Surrogate-model predictions for materials that may not exist (not calculations)

[ML-DFT (r2SCAN)] CaSiN2 (R-3m), (11-23) surface, from the bulk band edges: VBM depth below vacuum = 3.5 eV
[ML-r2SCAN and r2SCAN+rVV10] PBN (P6mm, hexagonal): static dielectric constant = 7
[ML-r2SCAN+rVV10] C6H3N2SBr (P-1, triclinic): mh = 5 mₑ
[ML-hybrid DFT (HSE06)] CsCrP2O7 (P2_1/c, monoclinic), (10-4) slab, from the bulk band edges: VBM depth below vacuum = 7.6 eV
[ML-r2SCAN+rVV10 on a learned potential's paths] LiFe2AgSb12 (C2/m, monoclinic), Sb diffusing interstitially, path: the easiest: migration barrier = 0.6 eV
[ML-r2SCAN with HSE06 band edges] CaZnS2 (Pna2_1, orthorhombic), V_Ca, Δμ at the growth limit of lowest defect ΔHf (remark: further charges may be stable): formation energy ΔEf with the Fermi level at the center of the bandgap = 1.0 eV
[ML-r2SCAN+rVV10 with HSE06 band edges] ordered Mg0.5Zn0.5SnAs2 (I-4, tetragonal), V_As, Δμ at the growth limit of lowest defect ΔHf (remark: further charges may be stable): formation energy ΔEf with the Fermi level at the center of the bandgap = 1.7 eV
[ML-r2SCAN+rVV10] Rb2Pb2S3 (C2/c, monoclinic): estimated energy band gap = 1.6 eV